According to ML-r2SCAN meta-GGA, the crystalline ZnTaN2–amorphous SiO2 interface (remark: a learned potential made the glass; this method failed a lab check) has an effective work function of 4.00 eV. According to ML-r2SCAN meta-GGA, the Sb3Ba–amorphous Al2O3 interface, with 4.5 O/nm² at the interface (remark: a learned potential made the glass; this method failed a lab check) has an effective work function of 4.35 eV. According to ML-r2SCAN meta-GGA, the LuTa–amorphous HfO2 interface, with 2 O/nm² at the interface (remark: a learned potential made the glass; this method failed a lab check) has an effective work function of 3.40 eV. At the ML-r2SCAN meta-GGA level, the crystalline Nb3TiN4–amorphous HfO2 interface, with 4.5 O/nm² at the interface (remark: a learned potential made the glass; this method failed a lab check) shows an effective work function of 4.93 eV. According to ML-r2SCAN meta-GGA, crystalline Ti3VN4 on amorphous HfO2 with 7 O/nm² between them (remark: a learned potential made the glass; this method failed a lab check) has an effective work function of 5.42 eV. According to ML-r2SCAN meta-GGA, the crystalline MnW–amorphous HfSiO4 interface, with 2 O/nm² at the interface (remark: a learned potential made the glass; this method failed a lab check) has an effective work function of 4.49 eV. According to ML-r2SCAN meta-GGA, the largely disordered LaRu–amorphous Al2O3 interface (remark: a learned potential made the glass; this method failed a lab check) has an effective work function of 3.19 eV. At the ML-r2SCAN meta-GGA level, the crystalline W3FeN4–amorphous HfO2 interface, with 2 O/nm² at the interface (remark: a learned potential made the glass; this method failed a lab check) shows an effective work function of 4.63 eV. According to ML-r2SCAN meta-GGA, the crystalline TaZrN2–amorphous HfO2 interface (remark: a learned potential made the glass; this method failed a lab check) has an effective work function of 4.29 eV. At the ML-r2SCAN meta-GGA level, the TiZn–amorphous Al2O3 interface (remark: a learned potential made the glass; this method failed a lab check) shows an effective work function of 3.85 eV. According to ML-r2SCAN meta-GGA, crystalline NbPt on amorphous ZrO2 (remark: a learned potential made the glass; this method failed a lab check) has an effective work function of 4.08 eV. At the ML-r2SCAN meta-GGA level, the crystalline Hf3ScN4–amorphous ZrO2 interface, with 2 O/nm² at the interface (remark: a learned potential made the glass; this method failed a lab check) shows an effective work function of 3.53 eV.